Rough figures, taken from calculations and perturbed at random.

The approximate DFT (r2SCAN) value of the interface segregation energy with respect to a bulk-like site in In₀.₅Ga₀.₅As for Bi incorporated on As or P sites at the In₀.₅Ga₀.₅As/InP(001) heterojunction interface (1.43×10¹⁴ cm⁻²) is about 0.05 eV.
Q: What is the approximate hybrid DFT (HSE06) interface segregation energy E_seg with respect to bulk Si for Se in place of Ge or Si at the interface of Si0.75Ge0.25 on Si(001) (1.69×10¹⁴ per cm²) (remark: the alloy is an ordered stand-in)? A: 0.02 eV.
Here the conduction-band edge of SrSnO₃ above that of KTa₀.₅Nb₀.₅O₃ for a KTa₀.₅Nb₀.₅O₃/SrSnO₃ heterostructure, strained to SrSnO₃ (001) (remark: this method failed a lab check: barrier for electrons) is given by approximate dielectric-dependent hybrid+SOC as 0.54 eV.
The binding energy of the complex (neutral pair from neutral constituents, positive if bound) obtained with approximate hybrid DFT (HSE06) for the fluorine–nitrogen complex (FO–NO) in tetragonal hafnium silicate (I4₁/amd) is about 4.3 eV.
The table lists the approximate hybrid DFT (HSE06) E_mig for 3D diffusion for phosphorus diffusing interstitially in tetragonal STO (q=+5) as about 2.39 eV.
Estimated GB segregation energy at the energetically preferred site for the Ag host with La solute at T = 500 K (approximate DFT (r2SCAN)): about -1.2 eV.
With approximate DFT (r2SCAN), the binding energy of the complex ((Si_Al–V_Al)⁰ from Si_Al⁺ + V_Al⁻, positive if bound) for the silicon–vacancy complex (SiAl–VAl) in zinc-blende aluminum arsenide (remark: Si_Al–v_Al can rearrange into a lower defect; v_Al can rearrange into a lower defect) is about 1.0 eV.
Approximate DFT (r2SCAN) | magnesium diffusing interstitially in α-quartz silica (q=+2) | upper limit of the migration energy for three-dimensional diffusion | about 1.51 eV
For reference, the approximate r2SCAN+rVV10 with HSE06 band edges valence-band edge of WTeS above that of LaOI for the 2D heterostructure LaOI/WTeS (remark: this method failed a lab check: barrier for holes) is 0.3 eV.
